Estimated by a model fitted to DFT

polar orthorhombic HfO2, nearest-neighbor pair of an O atom at an interstitial site and B at a Hf site by estimated HSE06 => binding energy (positive if they attract) (B_Hf(-1) + O_i(0) → B_Hf–O_i(-1)) 0.94 eV